Machine-learning estimates, not calculations

Sc2C(0001) [P-3m1] with a TmAu(110) [Pm-3m] overlayer
functional: ML-estimated r2SCAN+rVV10
ideal work of separation (W_sep): 2.32 J/m2

Pm-3n W(111) on I4/mmm TiGa3(112)
functional: ML-estimated r2SCAN+rVV10
ideal work of separation (W_sep): 4.34 J/m2

MgGeP2(110) [I-42d] with a HfC(100) [Fm-3m] overlayer
functional: ML-estimated r2SCAN+rVV10
remark: this method failed a lab check: work of separation
ideal work of separation (W_sep): 1.35 J/m2

MgBe2N2(10-11) [P-3m1] with a Ru(0001) [P63/mmc] overlayer
functional: ML-estimated r2SCAN+rVV10
remark: this method failed a lab check: work of separation
ideal work of separation (W_sep): 1.58 J/m2

LaPt2(110) [Fd-3m] with an Yb(100) [Fm-3m] overlayer
functional: ML-estimated r2SCAN+rVV10
ideal work of separation (W_sep): 2.7 J/m2

SmSI(0001) [R-3m] with a MgO2H2(0001) [P-3m1] overlayer
functional: ML-estimated r2SCAN+rVV10
ideal work of separation (W_sep): 0.17 J/m2

Ca(001) on KBr(110) (rock salt structure)
functional: ML-estimated r2SCAN+rVV10
remark: this method failed a lab check: a work of adhesion's change between two substrates
separation work: 0.37 J/m2

LaRh(001) [Cmcm] with a LiZn(100) [Fd-3m] overlayer
functional: ML-estimated r2SCAN+rVV10
ideal work of separation (W_sep): 1.74 J/m2

P21/c Pt5Se4(001) on P63/mmc Ti2GaC(0001)
functional: ML-estimated r2SCAN+rVV10
ideal work of separation (W_sep): 3.63 J/m2

RbSmSe2(0001) [R-3m] with a Zr5Al3C(0001) [P63/mcm] overlayer
functional: ML-estimated r2SCAN+rVV10
remark: this method failed a lab check: work of separation
ideal work of separation (W_sep): 0.57 J/m2

MgTe(11-20) [P63mc] with a TiO2(112) [I41/amd] overlayer
functional: ML-estimated r2SCAN+rVV10
ideal work of separation (W_sep): 0.78 J/m2

Mo2N(100) [I41/amd] with a TiB2(10-11) [P6/mmm] overlayer
functional: ML-estimated r2SCAN+rVV10
ideal work of separation (W_sep): 3.65 J/m2